* InGaAs₂(110)/HfH₂ interface: ML-r²SCAN interfacial energy 0.84 J m⁻²